Machine-learning estimates, not calculations

Within estimated r2SCAN+rVV10, NiSb (0001)/Ta2Si (112) is found to have an ideal work of separation of 4.3 J/m2.
Within estimated r2SCAN+rVV10, Fm-3m Pb(100) on Fm-3m SrCl2(111) (remark: this method failed a lab check: work of separation) is found to have an ideal work of separation of 0.2 J/m2.
Cr2AlC (0001)/Ni3P (101) was studied in estimated r2SCAN+rVV10, where its ideal work of separation equals 4.6 J/m2.
P-3m1 CaZn2As2(0001) on P-3m1 BaMg2Bi2(0001) was studied in estimated r2SCAN+rVV10, where its ideal work of separation equals 0.9 J/m2.
Ba3As2O8 (01-12)/KLaO2 (10-14) was studied in estimated r2SCAN+rVV10, where its ideal work of separation equals 0.8 J/m2.
Within estimated r2SCAN+rVV10, P21/c LaVO4(010) on I-42d AgAlSe2(110) is found to have an ideal work of separation of 1 J/m2.
Within estimated r2SCAN+rVV10, MgB2 (0001)/RbSmO2 (10-14) (remark: this method failed a lab check: work of separation) is found to have an ideal work of separation of 1.3 J/m2.
Within estimated r2SCAN+rVV10, TiSi (110)/cubic CdS (110) (remark: this method failed a lab check: work of separation) is found to have an ideal work of separation of 1.2 J/m2.